Approximate values from a learned model for known or invented materials

crystal & symmetry & theory & remark & result \\
\hline
Fm-3m LaSe(100) on F-43m BP(110) & - & ML-r2SCAN+rVV10 & this method failed a lab check & W$_{sep}$ 1.52 J/m² \\
Ca$_5$CuP$_3$ (10$\bar{1}$0) surface & P6$_3$/mcm & ML-DFT-PBEsol & - & workfunction 3.32 eV \\